Machine-learning estimates for possibly hypothetical materials (not calculations)

amorphous Mo29Ni22Zr49
functional: ML-r2SCAN
remark: a learned potential made the glass
formation energy: 0.00 eV per atom

amorphous W26Y29Zr45
functional: ML-r2SCAN
remark: a learned potential made the glass
density (d): 7.96 g cm⁻³

GaAs0.375Sb0.625/AlAs on InP(001)
functional: ML-HSE06 + spin-orbit coupling
remark: this method failed a lab check
conduction band offset ΔE_c (positive if lower in the first layer): 0.02 eV

β-Al0.5In0.25Ga1.25O3/β-Ga1.25Al0.75O3 heterostructure on β-Al1.5Ga0.5O3(010)
functional: an ML model of a dielectric-dependent hybrid + spin-orbit coupling
remark: this method failed a lab check
conduction band offset ΔE_c (positive if lower in the first layer): 0.67 eV

La3Sc2Ga3O12 (Ia-3d), Mg on Sc's site
functional: ML-r2SCAN with HSE06 band edges
remark: further charges may be stable
acceptor ionization energy (0/-): 0.99 eV

ZrOs contact to ZnO (0001)
functional: ML-r2SCAN with HSE06 band edges
remark: this method failed a lab check
electron injection barrier: -0.70 eV

Rb3Ba2SbTe5Se (Pnma, #62)
functional: ML-r2SCAN+rVV10
Tr(κ_L)/3 of the isotopically pure material at room temperature (BTE, r2SCAN functional): 0.37 W/m·K

Y3Ta4In9O28 (P-1)
functional: ML-r2SCAN
electron effective mass: 0.40 m0

YIn6CuTe11 (001) surface (Pnma, #62)
functional: ML-r2SCAN
ionisation energy: 5.36 eV

BaBi6P3N7 (P1, #1)
functional: ML-r2SCAN+rVV10
heat of formation: -0.32 eV per atom

Sr3Ti deposited on a-HfO2
functional: ML-r2SCAN
remark: a learned potential made the glass; this method failed a lab check
effective gate work function φ_m,eff: 3.25 eV

In2SbP (C2/m, #12), point defect P(i)
functional: ML-r2SCAN+rVV10 with HSE06 band edges
remark: further charges may be stable
(+/0) donor level above the valence band: 0.32 eV

LaSiBO5 (P31), Be on B's site
functional: ML-HSE06
remark: further charges may be stable
acceptor ionization energy (0/-): 0.96 eV

amorphous Hf0.74Y0.26O1.87
functional: ML-r2SCAN
remark: a learned potential made the glass
total dielectric constant (electronic + ionic): 19.3

Fe4MoWO12 (P1, #1)
functional: ML-r2SCAN+U
electron effective mass: 10.6 m0

V3SnGe2 (I-4, #82)
functional: ML-r2SCAN
estimated E_gap: 0.00 eV

platinum (Fm-3m, #225), Ti at infinite dilution
functional: ML-r2SCAN
heat of solution ΔH_sol from the pure element: -4.15 eV

Th2SbTe (R-3m)
functional: ML-r2SCAN+rVV10
heat of formation: -1.23 eV per atom

P-3m1 PtSe2(0001) on R3c LiNbO3(11-20)
functional: ML-r2SCAN+rVV10 with HSE06 band edges
remark: this method failed a lab check
electron injection barrier: 1.43 eV

ScSb3O6 (P21, #4)
functional: ML-r2SCAN
shear modulus: 24.5 GPa

Mn13Si2 (10-1) surface (P-1, #2)
functional: ML-r2SCAN
surface energy per unit area: 1.72 J/m2

BL Cd2AlSe2
functional: ML-r2SCAN+rVV10
remark: this method failed a lab check
energy per unit area required to separate the layers: 0.303 J/m2

In0.3125Al0.6875As0.625P0.375/Ge on Ge(001)
functional: ML-HSE06 + spin-orbit coupling
remark: this method failed a lab check
valence band offset ΔE_v (positive if lower in the second layer): -1.05 eV

CaCdSe2 (Cm, #8)
functional: ML-r2SCAN+rVV10
electron effective mass: 0.249 m0

amorphous Zr67Te33 oxide
functional: ML-r2SCAN+rVV10
remark: a learned potential made the glass
E: 89 GPa

Cu5Sn2S7 (C2, #5), interchange of one Cu atom and one Sn atom, charge: 0
functional: ML-r2SCAN
formation energy of a pair of neighbouring anti-site defects: 1.13 eV

SmCoGa (Pnma, #62)
functional: ML-r2SCAN
ħω_p: 1.93 eV

Nb4Si (R-3)
functional: ML-r2SCAN
heat of formation: -0.31 eV per atom

Cu(111) on Al-ended Ti3AlC2(0001) (312 MAX structure)
functional: ML-r2SCAN+rVV10
remark: this method failed a lab check
reversible work per unit area to separate the interface into two free surfaces: 3.32 J/m2

InP (110) (F-43m)/AlAs (110) (F-43m) heterojunction
functional: ML-r2SCAN+rVV10 with HSE06 band edges
valence band offset ΔE_v (positive if lower in the substrate): 0.06 eV

amorphous Fe79As12Ga9 oxide
functional: ML-r2SCAN+rVV10
remark: a learned potential made the glass
formation energy: -1.97 eV per atom

HfW2O8 (P213), Al on Hf's site
functional: ML-HSE06
remark: further charges may be stable
acceptor ionization energy (0/-): 1.38 eV